Machine-learning estimates, not calculations

ML-predicted HSE06 gives a W atom occupying a Sn site paired with the O vacancy in cassiterite (SnO2) a charge-neutral pair binding energy of 0.54 eV.

estimated HSE06 predicts that N substituting for O immediately neighbouring the Mn_i defect in monoclinic ZrO2 has a neutral-state association energy of 2.68 eV.

surrogate HSE06 gives a complex of the gallium vacancy and an extra, interstitial sodium atom in wurtzite GaN a binding energy (Fermi level at mid-gap) of 2.34 eV.

ML-predicted HSE06 predicts that a nearest-neighbor pair of interstitial N and a Mn atom at an interstitial site in β-Ga2O3 has a fixed-charge binding energy for Mn_i(+2) + N_i(0) → Mn_i–N_i(+2) of 1.17 eV.

ML-predicted HSE06 gives Si in place of one Hf atom beside P on the O site in monoclinic HfO2 an association energy for P_O(+5) + Si_Hf(0) → P_O–Si_Hf(+5) of 3.09 eV.

surrogate HSE06 gives Se substituting for Te as a nearest neighbour of Si substituting for Zn in zinc-blende ZnTe a binding energy at E_F = the conduction band's bottom of 0.41 eV.

estimated HSE06 predicts that a single Fe atom replacing Zn with a single Li atom replacing Zn as its nearest neighbour in B4 ZnO has a binding energy (positive if they attract) (Fe_Zn(+1) + Li_Zn(-1) → Fe_Zn–Li_Zn(0)) of 0.59 eV.

ML-HSE06 predicts that S at a site normally held by Se in the first coordination shell of P substituting for Se in 2H-WSe2 has a pair binding energy (P_Se(0) + S_Se(0) → P_Se–S_Se(0)) of -0.02 eV.

ML-HSE06 gives the Al_W-F_i complex in bulk 2H-WS2 a pair binding energy at total charge -2 of -0.12 eV.

ML-estimated HSE06 predicts that a complex of a Ba_Ca substitution and gallium replacing a fluorine atom in cubic CaF2 has a pair binding energy (Ba_Ca(0) + Ga_F(+4) → Ba_Ca–Ga_F(+4)) of 0.57 eV.

estimated HSE06 predicts that calcium at a silicon site paired with zirconium substituting for silicon in α-quartz SiO2 has a binding energy with the Fermi level at the valence band's top of 0.64 eV.

ML-predicted HSE06 predicts that sulfur on the phosphorus site next to a gallium vacancy in zinc-blende GaP has a binding energy (positive if they attract) (S_P(+1) + v_Ga(-1) → S_P–v_Ga(0)) of 1.17 eV.

ML-predicted HSE06 predicts that the La-on-B substitution next to Si substituting for N in BN in F-43m has a fixed-charge binding energy (q = +1) of 1.47 eV.

estimated HSE06 predicts that a complex of Al on the La site and Cl at an O site in hexagonal La2O3 in P-3m1 has a binding energy (positive if they attract) (Al_La(-1) + Cl_O(0) → Al_La–Cl_O(-1)) of 0.91 eV.

ML-HSE06 gives an extra O atom between lattice sites and the Ni interstitial on neighbouring sites in diamond cubic Si an association energy for Ni_i(0) + O_i(0) → Ni_i–O_i(0) of 0.36 eV.

ML-estimated HSE06 predicts that C substituting for As and one La atom in place of a host B atom side by side in cubic BAs has a neutral binding energy of 1.19 eV.